Surrogate-model predictions

crystal; functional; remark; interfacial work of separation [J/m²]
AuZn(111) [Pm3̄m] on Li(111) [Im3̄m]; surrogate r2SCAN+rVV10; -; 2.72
ScPt₃(110) [Pm3̄m] on Pd₄Se(100) [P4̄2₁c]; surrogate r2SCAN+rVV10; -; 3.66
MgB₂(0001) [P6/mmm] on NbGa₃(112) [I4/mmm]; surrogate r2SCAN+rVV10; -; 3.82
P6/mmm ScB2(10-11) on Fd-3m TiW(100) [bcc (100)]; surrogate r2SCAN+rVV10; -; 3.7
SrHg(100) [Pm3̄m] on HfMo₂(110) [Fd3̄m]; surrogate r2SCAN+rVV10; -; 2.56
ZrN(110) covered by Ce(111); surrogate r2SCAN+rVV10; this method has passed no lab check, and failed one on pairs that react; 3.3
RuGa₂(001) [Fddd] on LaCuOSe(101) [P4/nmm]; surrogate r2SCAN+rVV10; -; 1.39
LaCu₂(101̄0) [P6/mmm] on RbSmO₂(0001) [R3̄m]; surrogate r2SCAN+rVV10; this method failed a lab check: work of separation; 0.45
Y₂C₃(100) [I4̄3d] on NaBr(100) [Fm3̄m]; surrogate r2SCAN+rVV10; this method failed a lab check: work of separation; 0.54
BiInO₃(010) [Pna2₁] on LaLuO₃(001) [Pnma]; surrogate r2SCAN+rVV10; -; 2.64
TmMg(100) [Pm3̄m] on BN(110) [F4̄3m]; surrogate r2SCAN+rVV10; this method failed a lab check: work of separation; 2.23
Si₂N₂O(100) [Cmc2₁] on IrF₃(011̄2) [R3̄c]; surrogate r2SCAN+rVV10; -; 3.53
Cmcm ZrSi2(021) on P4/mmm MnPd(110); surrogate r2SCAN+rVV10; -; 3.12
TaC(001) covered by Cu(111); surrogate r2SCAN+rVV10; this method has passed no lab check, and failed one on pairs that react; 2.5
VNi₃(101) [I4/mmm] on LiGa(110) [Fd3̄m]; surrogate r2SCAN+rVV10; -; 3.31
LiPb(101̄1) [R3̄m] on AlF₃(011̄2) [R3̄c]; surrogate r2SCAN+rVV10; this method failed a lab check: work of separation; 0.76